# ML estimates for materials that may not exist (not simulated directly)

ML-DFT-HSE06 gives the (0001) face of Ca5V4O15 (#164) (from the bulk band edges) a VBM depth below vacuum of 6.9 eV.
ML-DFT-r2SCAN gives YRh5 on Ge(110) an interfacial energy γ of -1.5 J/m².
ML-DFT-r2SCAN predicts that the (11-20) face of K6CuSn2 (#166) has a γ_surf of 0.2 J/m².
ML-r²SCAN+rVV10, quasi-harmonic to first order predicts that Zr9Al2Ga4N3 (Pma2) has a r2SCAN-calculated average linear thermal expansivity at T = 300 K of 8 10⁻⁶/K.
ML-RPBE predicts that the (100) face of HfZrO (#14) has an E_ad of H using RPBE of -0.8 eV.
ML-r²SCAN+rVV10 with HSE06 band edges gives Os(0001) on BeAl2O4(101) (olivine structure) an E_c − E_F at the interface of 4.8 eV.
ML-r²SCAN+rVV10 gives silver(111) on CuAl2-type ditantalum silicide (101) (remark: this method failed a lab check) a work of separation of 2.6 J/m².
an ML model of a dielectric-dependent hybrid + spin-orbit coupling gives the barium titanate/sodium antimonate heterojunction, (001) orientation, at the in-plane lattice constant of PbHf0.5Ge0.5O3 (remark: this method failed a lab check) a CBM of NaSbO3 relative to BaTiO3 of -1.2 eV.
ML-DFT-r2SCAN gives TlDy6S4 (#63) a shear modulus of 43 GPa.
ML-r²SCAN+rVV10 gives orthorhombic titanium monosilicide (001) covered by rhombohedral PdCoO2(0001) (remark: this method failed a lab check) a work of separation of 5.1 J/m².
ML-DFT-HSE06 gives PdSn2O5 (C2/c) an estimated band gap of 1.7 eV.
ML-DFT-HSE06 predicts that the (10-12) surface of CuMg2ScO4 (P-3m1) (from the bulk band edges) has a VBM depth below vacuum of 4.8 eV.
ML-r²SCAN+rVV10 with HSE06 band edges predicts that a trigonal magnesium iodide (01-11)/orthorhombic strontium stannate (010) junction has a VBM of MgI2 relative to SrSnO3 of 1.7 eV.
ML-r²SCAN and HSE06 predicts that Ti2Zn4IrO10 (#4) has a clamped-ion dielectric permittivity ε(∞) of 5.3.
ML-r²SCAN with HSE06's shift gives amorphous Ge71Te13Zn9W7 oxide (remark: a learned potential made the glass; this method failed a lab check) an estimated Tauc-plot optical bandgap of 4.4 eV.
ML-r²SCAN+rVV10 predicts that Rb2CdCl3F (#71) has an estimated band gap of 4.2 eV.
ML-r²SCAN with HSE06 band edges gives a palladium-for-copper substitution in TlCuSiS3 (#62) (remark: further charges may be stable) a (+/0) thermodynamic transition level above the valence band edge of 0.6 eV.
ML-DFT-r2SCAN predicts that AgPdSe4 (P2/m) has a bulk modulus K of 46 GPa.
ML-DFT-r2SCAN predicts that the (10-14) surface of BaScFeTiO6 (R3) has a γ_surf of 1.0 J/m².
ML-DFT-r2SCAN predicts that AlTaO4 (Pnc2) (remark: without LO-TO splitting) has a highest-frequency Γ mode without LO–TO splitting of 882 cm^-1.
ML-r²SCAN+rVV10 with HSE06 band edges predicts that I-4 Ni3P(110) on Pnma CuSbS2(001) (remark: this method failed a lab check) has an E_c − E_F at the interface of 0.6 eV.
ML-DFT-r2SCAN predicts that glassy Ge0.33Se0.31Te0.26Ga0.1 (remark: a learned potential made the glass) has a static k value of 20.
ML-r²SCAN+rVV10 gives C5H6N2OS (#14) a hole effective mass of 6 m_e.
ML-DFT-r2SCAN predicts that LiMgCo4 (#216) has an estimated band gap of 0.0 eV.